Estimated by a model fitted to DFT

At the surrogate HSE06 level, a nearest-neighbor pair of an Al vacancy and Be on the Al site in α-Al2O3 (remark: shallow levels aren't counted) shows a transition level above valence band (-3/-4) of 2.92 eV. At the surrogate HSE06 level, a Mg_Hf substitution paired with W substituting for Hf in ferroelectric orthorhombic HfO2 (remark: shallow levels aren't counted) shows a +3/+2 ionization level above the VBM of 0.41 eV. According to ML-HSE06, the Sn_B-Ti_B complex in cubic BAs (F-43m) (remark: shallow levels aren't counted) has a transition level below conduction band (+1/0) of 0.05 eV. At the ML-HSE06 level, the nearest-neighbour pair of interstitial Li and the Br_N substitutional defect in wurtzite GaN shows a binding energy in the neutral charge state of 0.23 eV.